Ti(AsO$_{4}$)F (space group C2/c), Zr replacing As | ML-DD-RSH-CAM (remark: further charges may be stable) | (0/1−) charge transition level above the VBM 2.66 eV
Ca$_{20}$Bi$_{8}$Sb$_{3}$As (space group R3), Ta replacing Bi | ML-r2SCAN with HSE06 band edges (remark: further charges may be stable) | (0/1−) charge transition level above the VBM 0.54 eV
Sc$_{2}$TeSe$_{2}$ (space group Immm), interstitial Te | ML-hybrid DFT (HSE06) (remark: further charges may be stable) | (0/1−) charge transition level above the VBM 1.33 eV
SrMoTeO5F2 (space group P21/c), O on F's site | ML-r2SCAN with HSE06 band edges (remark: further charges may be stable) | (0/1−) charge transition level above the VBM 1.45 eV